# ML estimates for known or invented materials (not first-principles results)

CuGeTeO6 [#15]
functional: ML-r2SCAN
CBM effective mass: 7.7 m_0

TaSnAlO6 [#3], P interstitial
functional: an ML model of the study of a defect (r2SCAN, against HSE06's band edges)
remark: further charges may be stable
defect formation enthalpy at mid-gap EF under the growth conditions most favourable to the defect: 1.04 eV

NaYS2(0001)/PbZrO3(100) heterojunction, fit 3
functional: ML-r2SCAN+rVV10 with HSE06 band edges
valence band step from the substrate to the film: 0.00 eV

CdF2(111)/Ba2OTe(001) heterojunction
functional: ML-r2SCAN+rVV10 with HSE06 band edges
valence band step from the substrate to the film: -4.21 eV

CdSe [#186], Cd-site Ag
functional: ML-r2SCAN+rVV10 with HSE06 band edges
remark: further charges may be stable
(0/1-) CTL above the VBM: 0.56 eV

SnRhW [#11]
functional: ML-r2SCAN
modulus of rigidity (G): 64 GPa

Ba2Ti2Zn2Cd3Rh4 [P63/mmc]
functional: ML-r2SCAN
modulus of rigidity (G): 22.9 GPa

glassy germanium-tellurium-selenium-sulfur (29 at.% Ge, 21 at.% Te, 11 at.% Se and 39 at.% S)
functional: ML-r2SCAN+rVV10
remark: a learned potential made the glass
density: 3.77 g/cc

Cs2GeH6 [#225], (111) surface
functional: ML-r2SCAN
VBM depth below vacuum: 3.92 eV

IrSe2 [#5], Se interstitial
functional: ML-r2SCAN with HSE06 band edges
remark: further charges may be stable
(1+/0) CTL above the VBM: 0.50 eV

glassy arsenic-antimony-tellurium (8 at.% As, 5 at.% Sb and 87 at.% Te)
functional: an ML model of a learned potential
density: 5.87 g/cc

glassy silver-arsenic-selenium (77 at.% Ag, 5 at.% As and 18 at.% Se)
functional: ML-r2SCAN+rVV10
remark: a learned potential made the glass
formation energy relative to the pure elements: 0.01 eV per atom

Co2LaGeN [#63], (021) surface
functional: ML-r2SCAN
E_vac − EF: 2.79 eV

NbAu2 on top of Si(111)
functional: ML-r2SCAN
specific interfacial energy: 0.80 J/m^2

PtKRb [#194], (21-30) surface, from the bulk band edges
functional: ML-r2SCAN
VBM depth below vacuum: 2.53 eV

PdIrLaCa [#115]
functional: ML-r2SCAN
Drude plasma energy ħΩ_p: 2.20 eV